Estimates, from a fitted model

For each compound: ML-estimated E_g [eV]; ML-estimated atomic volume Ω [Å³ per atom]; ML-estimated coefficient of thermal expansion [10⁻⁶/K]; ML-estimated heat conductivity [W/m·K]; ML-estimated bulk modulus [GPa]
GdHg3I5O11 2.79, 18.72, 20.2, 0.94, 43.6
AgAl0.3Ga0.7O2 2.60, 11.91, 7.6, 5.0, 171
Zn0.98Fe0.02O 3.33, 12.04, 4.4, 23.6, 143
NdNa3Bi2 0.18, 29.2, 23.9, 1.38, 32.6
La6Cr5H2N3O22 2.48, 12.24, 10.7, 2.01, 113
Ca3In2Si2.2Ge0.8O12 4.98, 11.95, 7.8, 3.35, 135
Ga1.21Sb0.79S0.03 0.57, 25.2, 12.5, 2.98, 56
Ba0.32Sr3.68Ti3O10 3.36, 12.65, 10.9, 2.71, 152